Estimates, from a fitted model

ML-estimated v_L [km/sec]:
YAgSe2: 3.76
In0.6Ga0.4Sb: 3.86
TaRhSe4 (Pmn2_1, #31): 3.25
KFeTe2: 2.75
Zn1.2Be0.8GeO4: 6.8
AlV3PdAu: 5.3
CO4: 3.33
Mg2Ge0.85Sn0.15O4: 7.4
Cd3Ge3Sb2P4: 4.48
YSbCo: 4.78
Al20GdMn2: 6.6
LiIn3Hg5Te10: 2.59
EuNiSb: 3.79
Ag1.78S0.1Se0.9: 3.03
Ba3Cr2(GeO4)3: 5.3
Ca4N: 4.76